Estimated by a model fitted to DFT

Q: What does ML-estimated r²SCAN+rVV10 give for hexagonal CdSe (11-20) with a RbI (100) overlayer?
A: The ideal work of separation (W_sep) is 0.32 J/m².

Q: What does ML-estimated r²SCAN+rVV10 give for MgTe2 (100) with a TiSi (210) overlayer (remark: this method failed a lab check: work of separation)?
A: The ideal work of separation (W_sep) is 0.97 J/m².

Q: What does ML-estimated r²SCAN+rVV10 give for CdO (100) with a CoAl (110) overlayer (remark: this method failed a lab check: work of separation)?
A: The ideal work of separation (W_sep) is 1.6 J/m².

Task: estimate the ML-estimated r²SCAN+rVV10 result for Pd (111) bonded to NiGe (011) (remark: this method has passed no lab check, and failed one on pairs that react).
Answer: separation work 3.36 J/m²

Task: estimate the ML-estimated r²SCAN+rVV10 result for TbNiSb (110) with a WSi2 (001) overlayer (remark: this method failed a lab check: work of separation).
Answer: ideal work of separation (W_sep) 2.51 J/m²

Q: What does ML-estimated r²SCAN+rVV10 give for Sm2O2Se (01-11) with a NdSF (001) overlayer?
A: The ideal work of separation (W_sep) is 0.87 J/m².

Q: What does ML-estimated r²SCAN+rVV10 give for BaSiO3 (001) with a LaPt2 (111) overlayer (remark: this method failed a lab check: work of separation)?
A: The ideal work of separation (W_sep) is 1.13 J/m².

Q: What does ML-estimated r²SCAN+rVV10 give for Ge2As2Te5 (0001) with a Ti2GaC (0001) overlayer (remark: this method failed a lab check: work of separation)?
A: The ideal work of separation (W_sep) is 2.62 J/m².

Q: What does ML-estimated r²SCAN+rVV10 give for ZrSiS (001) with a Mo5Si3 (100) overlayer?
A: The ideal work of separation (W_sep) is 2.11 J/m².

Task: estimate the ML-estimated r²SCAN+rVV10 result for In2Ge2O7 (111) with a Co2Si (100) overlayer (remark: this method failed a lab check: work of separation).
Answer: ideal work of separation (W_sep) 2.32 J/m²

Q: What does ML-estimated r²SCAN+rVV10 give for Sn (100) bonded to Li3PO4 (010) (remark: this method failed a lab check: a work of adhesion's change between two substrates)?
A: The separation work is 0.34 J/m².

Q: What does ML-estimated r²SCAN+rVV10 give for ZrSiS (001) with a Li (100) overlayer?
A: The ideal work of separation (W_sep) is 1.29 J/m².

Task: estimate the ML-estimated r²SCAN+rVV10 result for NdGaO3 (100) with a MgPd (110) overlayer (remark: this method failed a lab check: work of separation).
Answer: ideal work of separation (W_sep) 1.77 J/m²

Task: estimate the ML-estimated r²SCAN+rVV10 result for Fm-3m Cu(110) on Pnma PtGe(001).
Answer: ideal work of separation (W_sep) 2.68 J/m²

Task: estimate the ML-estimated r²SCAN+rVV10 result for tetragonal YSi2 (101) with a Hf2Te (001) overlayer.
Answer: ideal work of separation (W_sep) 1.29 J/m²

Task: estimate the ML-estimated r²SCAN+rVV10 result for P4/mbm Hf3Si2(110) on R-3c Zr3O(10-11).
Answer: ideal work of separation (W_sep) 3.5 J/m²